Estimated by a model fitted to DFT

{"formula": "Co(0001) (P63/mmc) on Cd2GeAs4(100) (Pnma)", "xc": "surrogate r2SCAN+rVV10", "remark": "this method failed a lab check: work of separation", "work of separation (WoS) [J m⁻²]": 1.9}